{"compound": "tetragonal TiSb2 (110)/rhombohedral Bi2Se3 (0001) interface", "method": "ML-r2SCAN+rVV10", "remark": "this method failed a lab check", "work of separation [J/m²]": 0.68}
{"compound": "orthorhombic Sr2Si (100)/cubic KCl (100) interface", "method": "ML-r2SCAN+rVV10", "remark": "this method failed a lab check", "work of separation [J/m²]": 0.35}
{"compound": "hexagonal Ti2AlN (0001)/orthorhombic AlInN2 (010) [wurtzite (10-10)] interface", "method": "ML-r2SCAN+rVV10", "remark": "this method failed a lab check", "work of separation [J/m²]": 3.98}
{"compound": "cubic Al (110)/orthorhombic SrRuO3 (010) interface", "method": "ML-r2SCAN+rVV10", "remark": "this method failed a lab check", "work of separation [J/m²]": 3.83}
{"compound": "orthorhombic ZnCl2 (010)/cubic Xe (110) interface", "method": "ML-r2SCAN+rVV10", "remark": "this method failed a lab check", "work of separation [J/m²]": 0.12}
{"compound": "cubic LaN (100)/tetragonal SrHCl (001) interface", "method": "ML-r2SCAN+rVV10", "remark": "this method failed a lab check", "work of separation [J/m²]": 0.32}
{"compound": "tetragonal K2MgH4 (001)/cubic GaAs (100) interface, coincidence cell 2", "method": "ML-r2SCAN+rVV10", "remark": "this method failed a lab check", "work of separation [J/m²]": 0.76}
{"compound": "cubic InP (100)/cubic TiPtSn (100) interface", "method": "ML-r2SCAN+rVV10", "remark": "this method failed a lab check", "work of separation [J/m²]": 2.64}
{"compound": "hexagonal Hf (0001)/hexagonal InN (10-10) interface, coincidence cell 3", "method": "ML-r2SCAN+rVV10", "remark": "this method failed a lab check", "work of separation [J/m²]": 3.99}
{"compound": "tetragonal LuPO4 (110)/orthorhombic Cu3AsS4 (110) interface", "method": "ML-r2SCAN+rVV10", "remark": "this method failed a lab check", "work of separation [J/m²]": 0.39}
{"compound": "R-3m Sr3V2O8(0001) on Pnma Sb2S3(100)", "method": "ML-r2SCAN+rVV10", "remark": "this method failed a lab check", "work of separation [J/m²]": 0.31}
{"compound": "tetragonal MnF2 (100)/cubic LaP (100) interface", "method": "ML-r2SCAN+rVV10", "remark": "this method failed a lab check", "work of separation [J/m²]": 0.87}